Within ML-r²SCAN+U+rVV10, the (001) surface of V2Si2O8(OGa)2·Ga2O (space group P21212) is found to have a valence band maximum below the vacuum level of 5.3 eV.

Within ML-r²SCAN+rVV10, the (0001) surface of ordered Na0.5Li0.5ScTe2 (space group R-3m) is found to have a valence band maximum below the vacuum level of 3.4 eV.

The (10-10) surface of Rb2Ga4O7 (space group P-31m) was studied in ML-DFT-r2SCAN, where its valence band maximum below the vacuum level equals 4.6 eV.

Within ML-DFT-r2SCAN, the (001) surface of CaEr3Al5O13 (space group P21) (remark: 4f levels left out) is found to have a valence band maximum below the vacuum level of 6.0 eV.

The (230) surface of HgCu2GeS4 (space group Pmn21) was studied in ML-DFT-r2SCAN, where its valence band maximum below the vacuum level equals 5.2 eV.

The (0001) surface of BaBe2Sb2 (space group P3m1) was studied in ML-r²SCAN+rVV10, where its valence band maximum below the vacuum level equals 3.6 eV.

Within ML-DFT-r2SCAN, the (10-10) surface of CaZnOS (space group P63mc) is found to have a valence band maximum below the vacuum level of 5.4 eV.

Within ML-DFT-r2SCAN, the (11-20) surface of GaCdPTe (space group R3m) is found to have a valence band maximum below the vacuum level of 5.2 eV.

Within ML-r²SCAN+U, the (100) surface of thallium titanium fluoride TlTiF4 (space group C2/c) is found to have a valence band maximum below the vacuum level of 4.1 eV.

The (10-10) surface of TmGaO3 (space group P63/mmc) was studied in ML-DFT-r2SCAN (remark: 4f levels left out), where its valence band maximum below the vacuum level equals 5.9 eV.

The (10-1) surface of barium niobium tungsten oxide Ba2Nb6W3O26 (space group P1) was studied in ML-DFT-r2SCAN, where its valence band maximum below the vacuum level equals 6.7 eV.

The (102) surface of Bi6Ba2O8Se3 (space group P-4m2) was studied in ML-r²SCAN+rVV10, where its valence band maximum below the vacuum level equals 4.3 eV.

Within ML-DFT-r2SCAN, the (131) surface of lithium lanthanum aluminum oxide LiLa4AlO8 (space group Cmmm) is found to have a valence band maximum below the vacuum level of 5.6 eV.

Within ML-DFT-r2SCAN, the (110) surface of tungsten thiotetrabromide (space group I4) is found to have a valence band maximum below the vacuum level of 6.9 eV.

Within ML-r²SCAN+U, the (02-3) surface of samarium chromium ruthenium oxide Sm8Cr7RuO24 (space group P-1) (remark: 4f levels left out) is found to have a valence band maximum below the vacuum level of 4.7 eV.

The (1-20) surface of zirconium tin oxide Zr3SnO7 (space group P-1) was studied in ML-DFT-r2SCAN, where its valence band maximum below the vacuum level equals 5.6 eV.

The (110) surface of ScCaCF (space group P42/mmc) was studied in ML-DFT-r2SCAN, where its valence band maximum below the vacuum level equals 2.8 eV.

Within ML-r²SCAN+rVV10, the (0001) surface of mercury iodide HgI3 (space group P-62c) is found to have a valence band maximum below the vacuum level of 6.2 eV.

Within ML-r²SCAN+rVV10, the (310) surface of orthorhombic bismuth metasilicate (space group Cmc21) is found to have a valence band maximum below the vacuum level of 6.3 eV.

Within ML-r²SCAN+rVV10, the (0001) surface of dysprosium bismuth telluride DyBiTe3 (space group R3m) (remark: 4f levels left out) is found to have a valence band maximum below the vacuum level of 5.7 eV.

The (010) surface of TlSbSeS (space group P21/m) was studied in ML-DFT-r2SCAN, where its valence band maximum below the vacuum level equals 4.7 eV.

Within ML-r²SCAN+U, the (110) surface of Pb2MgUO6 (space group C2/m) is found to have a valence band maximum below the vacuum level of 5.4 eV.

Within ML-DFT-r2SCAN, the (0001) surface of scandium indium telluride ScInTe2 (space group R-3m) is found to have a valence band maximum below the vacuum level of 3.8 eV.

Within ML-DFT-r2SCAN, the (001) surface of Sn15NbC8As8 (space group C2) is found to have a valence band maximum below the vacuum level of 4.6 eV.